ML estimates for materials that may not exist.

[ML-r2SCAN+U] monoclinic Sr2Co(BO3)2 (C2/m, #12), (011) slab: predicted surface bandgap Eg = 3.28 eV
[ML-r2SCAN+rVV10] cubic ordered In0.75Ga0.25Sb (P-43m, #215), (100) slab: predicted surface bandgap Eg = 0.12 eV